Estimates, from a fitted model

Columns: ML-estimated formation enthalpy per atom [eV/atom]; ML-estimated nanoindentation hardness [gigapascals]; ML-estimated mean atomic volume [Å³]; ML-estimated tensile modulus [GPa]; ML-estimated thermal conductivity [W/m·K]
Ca3Sn8 (P-1): -0.47 1.5 27 59 22.6
tantalum cobalt selenide TaCoSe4: -0.65 2.7 20 63 3.41
TiBi intermetallic: -0.38 2.7 24 101 3.92
lithium aluminum fluoride LiAlF4: -3.72 3.6 10.3 117 7.0
sodium europium fluoride NaEuF4: -3.81 2.8 13.5 79 3.36
titanium palladium oxide TiPd3O8: -1.13 12 10.5 227 16.0
ScCr2 intermetallic: 0.01 5.2 15.5 125 22.7
Na3GaF6: -3.06 2.6 12.4 63 2.99